- ZrIr3 on BP(110): ML-r²SCAN interfacial energy γ 1.30 J m-2
- tetragonal Sc-Cu-Al compound Sc5Cu4Al in #123: ML-r²SCAN estimated electronic band gap 0.00 eV
- IrO2 contact to Ga2AsSb(001): ML-r²SCAN interfacial energy γ -1.82 J m-2
- monoclinic AgCoS4 (silver cobalt sulfide) in #14: ML-r²SCAN bulk modulus K 83 GPa
- Ni(111) on YAlO3(100) (orthorhombic perovskite structure): ML-r²SCAN+rVV10 with HSE06 band edges electron Schottky barrier 3.39 eV
- orthorhombic Ca2SnO4(010)/TiO2(110) [P42/mnm]: ML-r²SCAN+rVV10 with HSE06 band edges valence-band offset (Ca2SnO4 minus TiO2) -0.36 eV
- Cs4Al2Te5S in Pm: ML-evGW0 estimated electronic band gap 3.25 eV
- orthorhombic AlCo2AsPt3 in #31: ML-r²SCAN α_V/3 at 300 K 11.7 ×10⁻⁶ K⁻¹
- Cs5BiHfO3 in P21/m, at 300 K: ML-r²SCAN isotopically pure lattice thermal conductivity 0.41 W/m-K
- K2SrSi2O6 in C2/m: ML-r²SCAN ε_s 7.8
- monoclinic Ti2Ce2SiO9 in #12: ML-r²SCAN+U effective mass (holes) 30.2 m_e
- tetragonal Mg8TiZn7SiNi7 in #134: ML-r²SCAN ħω_p (r²SCAN) 3.92 eV
- SrRh2PtGa4 in R-3m: ML-r²SCAN heat of formation -0.67 eV/atom
- La2PtGa3 in C2221: ML-r²SCAN+rVV10 shear elastic modulus 34.4 GPa
- tetragonal MgSrPF in #129, Sm substitutional on Mg, optimal growth conditions for forming the defect: ML-r²SCAN with HSE06 band edges (remark: further charges may be stable) midgap formation energy 1.21 eV
- orthorhombic GaRuFe2MnSc(130) surface in #36: ML-r²SCAN+rVV10 E_surf 2.21 J m-2